Machine-learning estimates, not calculations

{"formula": "tetragonal BaHCl (001) on cubic PbF2 (111)", "xc": "ML-r²SCAN+rVV10", "separation work [J/m2]": 0.35}
{"formula": "Pnnm Zr2Se(010) on Pbcn Mo2C(101)", "xc": "ML-r²SCAN+rVV10", "separation work [J/m2]": 3.84}
{"formula": "cubic YPt3 (110) on cubic Ni (111)", "xc": "ML-r²SCAN+rVV10", "separation work [J/m2]": 3.94}
{"formula": "rhenium diboride-structured ReB2 (10−10)–Os (0001) interface", "xc": "ML-r²SCAN+rVV10", "remark": "this method has passed no lab check, and failed one on pairs that react", "ideal work of separation (W_sep) [J/m2]": 5.23}
{"formula": "cubic ZrRu (110) on cubic OsSi (110)", "xc": "ML-r²SCAN+rVV10", "remark": "this method failed a lab check: work of separation", "separation work [J/m2]": 4.88}
{"formula": "hexagonal Mo2GaC (10-10) on trigonal La2O3 (0001)", "xc": "ML-r²SCAN+rVV10", "remark": "this method failed a lab check: work of separation", "separation work [J/m2]": 0.79}
{"formula": "orthorhombic ScAlO3 (110) on orthorhombic TcP3 (100)", "xc": "ML-r²SCAN+rVV10", "separation work [J/m2]": 1.21}
{"formula": "cubic YPd3 (100) on tetragonal BaS3 (100)", "xc": "ML-r²SCAN+rVV10", "remark": "this method failed a lab check: work of separation", "separation work [J/m2]": 2.56}
{"formula": "R-3m SrCN2(01-12) on F-43m AlP(110)", "xc": "ML-r²SCAN+rVV10", "separation work [J/m2]": 1.42}
{"formula": "hexagonal NaO (10-10) on trigonal CuScS2 (11-20)", "xc": "ML-r²SCAN+rVV10", "separation work [J/m2]": 1.21}
{"formula": "cubic Ag (111) on tetragonal Ga2AsP (001) [zincblende (100)]", "xc": "ML-r²SCAN+rVV10", "remark": "this method failed a lab check: work of separation", "separation work [J/m2]": 1.23}
{"formula": "tetragonal CoSn2 (110) on cubic SnF3 (100)", "xc": "ML-r²SCAN+rVV10", "remark": "this method failed a lab check: work of separation", "separation work [J/m2]": 0.51}
{"formula": "cubic SrTl (110) on tetragonal AgGaSe2 (101)", "xc": "ML-r²SCAN+rVV10", "remark": "this method failed a lab check: work of separation", "separation work [J/m2]": 1.32}
{"formula": "olivine-structured BeAl2O4 (100)–Sb (0001) interface", "xc": "ML-r²SCAN+rVV10", "remark": "this method failed a lab check: a work of adhesion's change between two substrates", "ideal work of separation (W_sep) [J/m2]": 0.56}
{"formula": "cubic CoAl (110) on HfO2 (110) (Pca21)", "xc": "ML-r²SCAN+rVV10", "remark": "this method failed a lab check: work of separation", "separation work [J/m2]": 1.94}
{"formula": "cubic PaN (100) on cubic RuGe (100)", "xc": "ML-r²SCAN+rVV10", "remark": "this method failed a lab check: work of separation", "separation work [J/m2]": 3.53}
{"formula": "orthorhombic SrH2 (100) on orthorhombic ZrGeTe4 (010)", "xc": "ML-r²SCAN+rVV10", "separation work [J/m2]": 0.31}
{"formula": "hexagonal HfB2 (0001) on orthorhombic CaSO4 (001)", "xc": "ML-r²SCAN+rVV10", "remark": "this method failed a lab check: work of separation", "separation work [J/m2]": 0.95}
{"formula": "Pm-3m TbZn(111) on Fm-3m Cu(111)", "xc": "ML-r²SCAN+rVV10", "separation work [J/m2]": 2.72}
{"formula": "tetragonal CrO2 (101) on orthorhombic KCuO2 (010)", "xc": "ML-r²SCAN+rVV10", "remark": "this method failed a lab check: work of separation", "separation work [J/m2]": 0.67}
{"formula": "P63/mmc BN(0001) on Fd-3m C(100)", "xc": "ML-r²SCAN+rVV10", "separation work [J/m2]": 1.22}
{"formula": "cubic Ca4Al6O13 (100) on tetragonal KGa3 (112)", "xc": "ML-r²SCAN+rVV10", "separation work [J/m2]": 0.81}
{"formula": "hexagonal Pd2Si (0001) on hexagonal Hf3Al3C5 (0001)", "xc": "ML-r²SCAN+rVV10", "separation work [J/m2]": 3.17}
{"formula": "M′-fergusonite-structured YTaO4 (010)–Pt (111) interface", "xc": "ML-r²SCAN+rVV10", "remark": "this method failed a lab check: a work of adhesion's change between two substrates", "ideal work of separation (W_sep) [J/m2]": 0.87}